crystal & space group & method & r2SCAN gap with the coupling [eV] \\
\hline
Nb$_2$NiSnO$_7$ & P-1, triclinic & ML-r²SCAN+SOC & 1.7 \\